* Ni5In4 in Fm-3m: ML-DFT (r2SCAN) enthalpy of formation -0.10 eV per atom
* Cd6Sn2IBr3 in Cc: ML-r²SCAN+rVV10 enthalpy of formation -0.37 eV per atom
* Hf$_{3}$Pt$_{2}$CuIrSn$_{2}$ in Imm2: ML-DFT (r2SCAN) enthalpy of formation -0.88 eV per atom
* AgHg$_{2}$O(BO$_{3}$) in Pbca: ML-hybrid DFT (HSE06) enthalpy of formation -0.90 eV per atom
* Sm$_{2}$Hg$_{2}$V$_{3}$O$_{12}$(SO$_{4}$) in P1: ML-r²SCAN+rVV10 enthalpy of formation -2.24 eV per atom
* BaAu$_{2}$O$_{4}$ in I4$_{1}$/amd: ML-r²SCAN+U enthalpy of formation -1.15 eV per atom
* BaBi$_{2}$PdO$_{4}$ in Cmcm: ML-r²SCAN+rVV10 enthalpy of formation -1.49 eV per atom
* In$_{2}$SiSe in I$\bar{4}$2d: ML-DFT (r2SCAN) enthalpy of formation -0.27 eV per atom
* Pt8Si2P in C2/m: ML-DFT (r2SCAN) enthalpy of formation -0.52 eV per atom
* ZnNbSi in Pnma: ML-DFT (r2SCAN) enthalpy of formation -0.37 eV per atom
* ZnInGe in Pbcm: ML-DFT (r2SCAN) enthalpy of formation 0.10 eV per atom
* Y$_{2}$ZrS$_{3}$ in P6$_{3}$/mmc: ML-DFT (r2SCAN) enthalpy of formation -2.07 eV per atom
* LiCoAlH$_{6}$ in P312: ML-DFT (r2SCAN) enthalpy of formation -0.15 eV per atom
* Cr$_{2}$RuAl$_{9}$ in P4/mmm: ML-DFT (r2SCAN) enthalpy of formation -0.27 eV per atom
* MgCr$_{2}$Se$_{4}$ in C2/m: ML-hybrid DFT (HSE06) enthalpy of formation -1.03 eV per atom
* Li$_{4}$Ge in P2$_{1}$3: ML-DFT (r2SCAN) enthalpy of formation -0.29 eV per atom